Within ML-HSE06, monoclinic Na₂P₄SiZn₃ (Cm) is found to have a predicted minimum direct band gap of 1.3 eV.
Within ML-HSE06, monoclinic Ac₇O₁₂Y (C2/c) is found to have a predicted minimum direct band gap of 4.5 eV.
monoclinic O₅Sr₂U (C2/c) was studied in ML-r2SCAN, where its predicted minimum direct band gap equals 2.4 eV.
monoclinic CaN₃SrTa (C2/c) was studied in ML-r2SCAN, where its predicted minimum direct band gap equals 2.3 eV.
RbCrOBr4 (I-4) was studied in ML-r2SCAN+rVV10, where its predicted minimum direct band gap equals 0.9 eV.
triclinic GaLi₃O₂₂P₆Sb₂ (P1̄) was studied in ML-HSE06, where its predicted minimum direct band gap equals 5.2 eV.
orthorhombic S₃ScTl (Immm) was studied in ML-HSE06, where its predicted minimum direct band gap equals 1.8 eV.
SrYAl3O7 (Cmm2) was studied in ML-HSE06, where its predicted minimum direct band gap equals 6.1 eV.